To the reader: each result here is what a machine-learned model estimates the named functional would give, not a calculation or measurement. Some random noise has been added.

For a substitutional As atom where Ir₂Si meets Si (110) (remark: an idealized interface), the estimated r2SCAN segregation energy (dopant energy at the best interface site minus that inside the semiconductor) is about -1.0 eV.
Checked the estimated HSE06 pair binding energy (positive = bound) for neutral pair from neutral constituents for P on Si's site next to Zr on Ge's site in zinc-blende SiGe (F-43m, an ordered alloy) and got 1.52 eV.
Going by estimated HSE06, the Eb (neutral defects, energy cost of separating the pair) for interstitial Au next to Zn replacing Ge in zinc-blende SiGe (alloy with ordered site occupancy) should be 1.5 eV.
Estimated HSE06 predicts the Eb (positive means attraction) for neutral pair from neutral constituents for a vanadium interstitial defect next to a vanadium interstitial defect in 2H-WS2 (P6_3/mmc, no. 194) to be 2.1 eV.
With the estimated r²SCAN+rVV10 functional, the work of separation (relaxed, with the impurity staying on whichever surface gives the lower energy) for Ag (111) on B-type pentoxide-type Nb₂O₅ (111) with 11.9 atoms of H per square nanometre trapped beneath the film (remark: this method failed a lab check: a work of adhesion's change between two substrates) works out to 0.6 J/m².
The interface segregation energy (referenced to the dopant inside the semiconductor, negative if the best interface site attracts it) for Sb at a site normally held by Si where ZrGe₂ meets SiGe (001) (remark: an idealized interface), according to estimated r2SCAN, is 0.0 eV.
Evaluating the binding energy (positive if they attract) (between neutral defects) for a Ni–Al defect pair (Ni(i)–Al(i)) in calcium difluoride (#225) with estimated HSE06 gives -0.07 eV.
Question: For a complex of a substitutional La impurity at the Zn site and a substitutional As impurity at the Te site in zinc-blende ZnTe, what is the pairing energy (positive if bound) for neutral pair from neutral constituents in estimated HSE06? Answer: 2.0 eV.
The estimated r2SCAN value of the segregation energy (best interface site versus semiconductor bulk, negative values favour pile-up) for Te on a host lattice site at the interface that Si (001) forms with TiSb (remark: an idealized interface) is about -2.4 eV.
The estimated HSE06 value of the capture energy (drop in energy on adding one neutral interstitial to the neutral cluster) for the vacancy-centred BV cluster in Si with Mo at an interstitial site attached is 4.01 eV.
The relaxed separation energy per unit area obtained with estimated r2SCAN for the Sn (100)/rock salt-type TiN (001) boundary decorated with 2.2e14 Mg atoms per square centimetre (remark: not checked against measurements) is 0.37 J/m².
